Approximate values: calculated results with some random noise added.

Evaluating the segregation energy (from the interior of Ge) for Tl in place of Ge at the interface of GaAs on Ge(001) (1.55×10¹⁴ per cm²) with approximate r²SCAN gives -0.60 eV.
Approximate r²SCAN | zinc substituted for aluminum or gallium at the interface between AlN and the GaN(0001) substrate (2.85×10¹⁴ atoms/cm²) | segregation energy (from the interior of GaN) | -0.1 eV
For magnesium substituted for aluminum or gallium at the interface between Al0.25Ga0.75As and the GaAs(001) substrate (1.56×10¹⁴ atoms/cm²), we find the approximate HSE segregation energy (from the interior of GaAs) to be -0.01 eV.
Estimated segregation energy (from the interior of Ge) for an interfacial C_Ge or C_Si defect in the Ge/Si(110) heterostructure (1.59×10¹⁴ atoms/cm²) (approximate r²SCAN): about -0.3 eV.
In this work, the segregation energy (from the interior of Si0.5Ge0.5) for interstitial chlorine at the interface of Si0.5Ge0.5 grown on (110)-oriented silicon (1.19×10¹⁴ atoms/cm²) (remark: the alloy is an ordered stand-in) at the approximate r²SCAN level is 0.0 eV.
The entry for substitutional O on the N site at the In0.25Ga0.75N/GaN(0001) interface (2.85×10¹⁴ atoms/cm²) records the approximate r²SCAN segregation energy (from the interior of GaN) as about -0.5 eV.
